Surrogate-model predictions

With ML-HSE06, we obtain for the complex formed by a Ba-on-Zn substitution and Na in an interstitial position in ZnSe a pair binding energy (Ba_Zn⁰ + Naᵢ⁺ ⇌ (Ba_Zn-Naᵢ)⁺, > 0 is attractive) of 0.16 eV.
With estimated HSE06, we obtain for the complex formed by a Be-on-Hf substitution and a Li-on-Hf substitution in m-HfO₂ a pair binding energy (Be_Hf²⁻ + Li_Hf⁻ ⇌ (Be_Hf-Li_Hf)³⁻, > 0 is attractive) of 0.82 eV.
With ML-estimated HSE06, we obtain for Te on O's site next to interstitial H in cubic Y2O3 (Ia-3) a pair binding energy (Te_O⁰ + Hᵢ⁺ ⇌ (Te_O-Hᵢ)⁺, > 0 is attractive) of 0.49 eV.
With ML-predicted HSE06, we obtain for the complex formed by a C-on-In substitution and a Sc-on-In substitution in InP a pair binding energy (neutral defects, > 0 is attractive) of 0.11 eV.
With ML-HSE06, we obtain for the complex formed by F in an interstitial position and H in an interstitial position in GaP a pair binding energy (Fermi energy at the conduction band edge, > 0 is attractive) of -0.17 eV.
Calculations on O on N's site next to interstitial Co in BN (F-43m) with ML-estimated HSE06 yield a pair binding energy (O_N⁺ + Coᵢ⁻ ⇌ (O_N-Coᵢ)⁰, > 0 is attractive) of 2.22 eV.
Calculations on La on Ge's site next to S on O's site in rutile GeO2 (P42/mnm) with estimated HSE06 yield a pair binding energy (La_Ge⁺ + S_O²⁺ ⇌ (La_Ge-S_O)³⁺, > 0 is attractive) of 2.98 eV.
With surrogate HSE06, we obtain for the complex formed by a Be-on-Zn substitution and a K-on-Zn substitution in ZnO a pair binding energy (Fermi energy at the valence band edge, > 0 is attractive) of 0.87 eV.
Calculations on the complex formed by a F-on-Se substitution and Ni in an interstitial position in 2H-WSe₂ with estimated HSE06 yield a pair binding energy (Fermi energy at the conduction band edge, > 0 is attractive) of 0.55 eV.
Calculations on Fe on Hf's site next to K on Si's site in HfSiO4 (I41/amd) with ML-HSE06 yield a pair binding energy (Fe_Hf⁻ + K_Si²⁻ ⇌ (Fe_Hf-K_Si)³⁻, > 0 is attractive) of 0.69 eV.
Calculations on the complex formed by a Zr-on-Ge substitution and O in an interstitial position in zinc-blende SiGe (F4̄3m, No. 216) (atomically ordered alloy) with estimated HSE06 yield a pair binding energy (Zr_Ge⁰ + Oᵢ⁰ ⇌ (Zr_Ge-Oᵢ)⁰, > 0 is attractive) of 0.6 eV.
With ML-predicted HSE06, we obtain for the complex formed by a Sr-on-Ga substitution and F in an interstitial position in GaN a pair binding energy (Fermi energy at the valence band edge, > 0 is attractive) of 0.75 eV.
With ML-HSE06, we obtain for In on Mo's site next to interstitial O in 2H-MoS2 (P63/mmc) a pair binding energy (In_Mo²⁻ + Oᵢ⁰ ⇌ (In_Mo-Oᵢ)²⁻, > 0 is attractive) of -0.08 eV.
With ML-estimated HSE06, we obtain for the complex formed by a F-on-O substitution and a Si-on-Be substitution in bromellite (BeO) a pair binding energy (F_O⁻ + Si_Be⁰ ⇌ (F_O-Si_Be)⁻, > 0 is attractive) of 3.03 eV.
With estimated HSE06, we obtain for N on Si's site next to interstitial vanadium (V, which isn't a vacancy) in diamond cubic Si (Fd-3m) a pair binding energy (N_Si⁻ + vanadiumᵢ⁺ ⇌ (N_Si-vanadiumᵢ)⁰, > 0 is attractive) of 2.27 eV.
With ML-predicted HSE06, we obtain for the complex formed by a N-on-O substitution and a Re-on-Zr substitution in HfZrO₄ (Pc, No. 7) (atomically ordered alloy) a pair binding energy (Fermi energy at mid-gap, > 0 is attractive) of 1.31 eV.
With surrogate HSE06, we obtain for Ba on Ga's site next to Na on Ga's site in zinc-blende GaAs (F-43m) a pair binding energy (Ba_Ga⁻ + Na_Ga²⁻ ⇌ (Ba_Ga-Na_Ga)³⁻, > 0 is attractive) of -0.29 eV.
With ML-estimated HSE06, we obtain for the complex formed by a vanadium-on-Si substitution and Fe in an interstitial position in 4H-SiC a pair binding energy (neutral defects, > 0 is attractive) of 1.54 eV.
With ML-predicted HSE06, we obtain for Ba on Sc's site next to interstitial Li in cubic Sc2O3 (Ia-3) a pair binding energy (neutral defects, > 0 is attractive) of 4.77 eV.
With estimated HSE06, we obtain for the complex formed by an As-on-La substitution and a Mo-on-La substitution in hexagonal La₂O₃ a pair binding energy (neutral defects, > 0 is attractive) of 0.6 eV.
Calculations on Be on C's site next to interstitial Be in C (Fd-3m) with ML-HSE06 yield a pair binding energy (Fermi energy at mid-gap, > 0 is attractive) of 3.5 eV.
With ML-predicted HSE06, we obtain for the complex formed by an Ag-on-Ti substitution and a K-on-Ti substitution in rutile TiO₂ (P4₂/mnm, No. 136) a pair binding energy (Ag_Ti³⁻ + K_Ti³⁻ ⇌ (Ag_Ti-K_Ti)⁶⁻, > 0 is attractive) of -0.43 eV.
With estimated HSE06, we obtain for the complex formed by a Na-on-Al substitution and a Na-on-Al substitution in α-Al₂O₃ a pair binding energy (neutral defects, > 0 is attractive) of 1.9 eV.
Calculations on the complex formed by a C-on-Zr substitution and a Li-on-Zr substitution in monoclinic ZrO₂ (P2₁/c, No. 14) with ML-estimated HSE06 yield a pair binding energy (C_Zr²⁻ + Li_Zr³⁻ ⇌ (C_Zr-Li_Zr)⁵⁻, > 0 is attractive) of -0.24 eV.